Machine-learning estimates, not calculations

ML-predicted HSE06 run on zircon (ZrSiO4), substitutional Ca on the Si sublattice paired with substitutional Hf on the Si sublattice (remark: shallow levels aren't counted) finished: +2/+1 thermodynamic level (from VBM) = 0.38 eV
estimated HSE06 run on bulk 2H-WS2, complex of Li at a site normally held by W and Cl at a site normally held by S at nearest-neighbour separation (remark: shallow levels aren't counted) finished: E(0/-1) − E_VBM = 0.34 eV